Surrogate-model predictions

hexagonal Mn5Ge3(10-10) on rhombohedral MoB2(01-12); surrogate r²SCAN+rVV10; ideal work of separation (W_sep): 3 J/m²